Surrogate-model predictions

formula; symmetry; system; theory; remark; result
monoclinic ZrO2; P21/c; P at a Zr site next to Sn on the Zr site; estimated HSE06; -; binding energy with pair and constituents neutral 0.43 eV
θ-Al2O3; -; nearest-neighbor pair of a Li_i interstitial and Si on the O site; ML-predicted HSE06; -; energy gain upon Si_O(+4) + Li_i(+1) → Si_O–Li_i(+5) -1.43 eV
tetragonal SrTiO3; -; extra, interstitial chlorine atom beside substitutional calcium on the titanium sublattice; ML-HSE06; shallow levels aren't counted; E(-1/-2) − E_VBM 1.75 eV
C; -; interstitial O atoms [0], diamond-cubic; ML-estimated HSE06; -; migration barrier 3.69 eV
GaN; P63mc; Zr hopping via vacancies, wurtzite, on Ga's site, paired with a vacancy of Ga, charge -2; estimated r2SCAN; -; diffusion barrier 2.43 eV
o-HfO2; Pca21; In_Hf-Y_Hf pair; estimated HSE06; shallow levels aren't counted; thermodynamic charge transition level (0/-2) from the valence band 1.06 eV
Nb; Im-3m; B migration by the vacancy mechanism, bcc, on Nb's site, paired with a vacancy of Nb; ML-predicted r2SCAN; -; migration energy 1.17 eV
cubic InP; F-43m; As_In-Mo_In complex; ML-HSE06; -; neutral binding energy 0.33 eV
Si2N2O; Cmc21; N vacancy beside a Ge atom occupying a Si site; ML-estimated HSE06; shallow levels aren't counted; ε(+1/0) above the valence band maximum 2.86 eV
diamond-cubic Ge; Fd-3m; first-neighbour pair formed by one Si atom in place of a host Ge atom and a single Sn atom replacing Ge; ML-predicted HSE06; -; neutral-state association energy 0.01 eV
4H-SiC; -; nearest-neighbour configuration of Na at an interstitial site and a single Ti atom replacing Si; ML-predicted HSE06; -; energy lowering upon pairing, Ti_Si(0) + Na_i(+1) → Ti_Si–Na_i(+1) 0.35 eV
zinc-blende AlAs; F-43m; B on Al's site next to a vacancy of As; ML-predicted HSE06; -; binding energy (positive if they attract) (B_Al(0) + v_As(+3) → B_Al–v_As(+3)) 0.35 eV
CaF2; Fm-3m; one F atom in an interstitial position adjacent to a single Li atom replacing Ca; surrogate HSE06; -; binding energy (attraction positive) for Li_Ca(-1) + F_i(0) → Li_Ca–F_i(-1) 0.55 eV
GaP; F-43m; Si atom at an interstitial site in charge state +4, zinc-blende; ML-predicted r2SCAN; -; long-range migration barrier 1.66 eV
crystalline InGaZnO4, with Ga and Zn ordered in rows; -; B-on-In substitution and K substituting for Ga side by side; ML-estimated HSE06; -; complex binding energy, B_In(0) + K_Ga(+1) → B_In–K_Ga(+1) 1.49 eV
beta-Si3N4; P63/m; Al_Si-Sn_Si complex; estimated HSE06; -; binding energy of the complex formed via Al_Si(-1) + Sn_Si(0) → Al_Si–Sn_Si(-1) -0.09 eV
bromellite (BeO); -; F on O's site next to Ge on Be's site; estimated HSE06; shallow levels aren't counted; transition level above valence band (+3/+1) 3.71 eV
A-La2O3; -; N interstitial directly beside Fe substituting for La; ML-estimated HSE06; shallow levels aren't counted; location of ε(+3/+2) above the valence band edge 1.41 eV
ZnS; F-43m; interstitial Sb diffusion, zinc-blende, charge +1; ML-predicted r2SCAN; -; energy barrier for diffusion (excluding formation) 0.77 eV
2H-AlN; -; Ga on the Al sublattice directly beside the Ag_Al substitutional defect; ML-estimated HSE06; shallow levels aren't counted; ε(0/-1) above the valence band maximum 1.22 eV
HfZrO4; Pc; As_Hf-Sr_Hf pair, an ordered alloy; ML-predicted HSE06; shallow levels aren't counted; position of the -1/-3 level above the VBM 3.8 eV
cubic GaAs; -; 1NN complex of one C atom in place of a host As atom with interstitial Be; ML-predicted HSE06; -; charge-conserving binding energy for C_As(-1) + Be_i(0) → C_As–Be_i(-1) 0.55 eV
rock-salt MgO; -; Ti on Mg's site next to interstitial N; surrogate HSE06; -; binding energy (positive if they attract) (between neutral defects) 3.21 eV
rutile GeO2; -; +5 state of the As interstitial; surrogate r2SCAN; -; rate-limiting migration barrier 1.34 eV